Predictions of a model fitted to DFT for known or invented materials

[ML-DFT-r2SCAN] CaB2O4 (Cc) (remark: without LO-TO splitting): maximum zone-center phonon frequency (no LO-TO splitting) = 1379 cm⁻¹
[ML-DFT-r2SCAN] rhombohedral RuS6Sr3 (R-3) (remark: without LO-TO splitting): maximum zone-center phonon frequency (no LO-TO splitting) = 369 cm⁻¹
[ML-DFT-r2SCAN] rhombohedral B3Li2Si (R-3m) (remark: without LO-TO splitting): maximum zone-center phonon frequency (no LO-TO splitting) = 1067 cm⁻¹
[ML-DFT-r2SCAN] monoclinic Ba2Cl4O3W (Cc) (remark: without LO-TO splitting): maximum zone-center phonon frequency (no LO-TO splitting) = 950 cm⁻¹
[ML-r²SCANh] hexagonal Ca2O8Zr3 (P6_3mc) (remark: without LO-TO splitting): maximum zone-center phonon frequency (no LO-TO splitting) = 683 cm⁻¹
[ML-DFT-HSE06] tetragonal AgLa5S8 (I-4) (remark: without LO-TO splitting): maximum zone-center phonon frequency (no LO-TO splitting) = 289 cm⁻¹
[ML-r²SCAN+rVV10] monoclinic Ag2I3Rb (P2_1) (remark: without LO-TO splitting): maximum zone-center phonon frequency (no LO-TO splitting) = 140 cm⁻¹
[ML-DFT-r2SCAN] orthorhombic LuMgO6SnY (Immm) (remark: without LO-TO splitting): maximum zone-center phonon frequency (no LO-TO splitting) = 713 cm⁻¹
[ML-DFT-r2SCAN] monoclinic AlFO4Te (C2/m) (remark: without LO-TO splitting): maximum zone-center phonon frequency (no LO-TO splitting) = 922 cm⁻¹
[ML-r²SCAN+U] rhombohedral O6PaRe (R-3) (remark: without LO-TO splitting): maximum zone-center phonon frequency (no LO-TO splitting) = 958 cm⁻¹
[ML-r²SCAN+U] orthorhombic BiIn2O8Te (Cmmm) (remark: without LO-TO splitting): maximum zone-center phonon frequency (no LO-TO splitting) = 712 cm⁻¹
[ML-r²SCAN+rVV10] tetragonal CaGe2S6 (P4_2/m) (remark: without LO-TO splitting): maximum zone-center phonon frequency (no LO-TO splitting) = 464 cm⁻¹